Machine-learning estimates for known or invented materials (not calculations).

- In<sub>0.5625</sub>Al<sub>0.3125</sub>Ga<sub>0.125</sub>As/Al<sub>0.1875</sub>Ga<sub>0.8125</sub>Sb heterojunction, strained to GaSb (110): ML-HSE06 + spin-orbit coupling (remark: this method failed a lab check) conduction band offset ΔE<sub>c</sub> (positive if lower in the first layer) 0.88 eV
- Ag1 Ca6 Ge2 O4 V1 (P-6m2, hexagonal): ML-r²SCAN (remark: without LO-TO splitting) maximum zone-center phonon frequency (no LO-TO splitting) 503 1/cm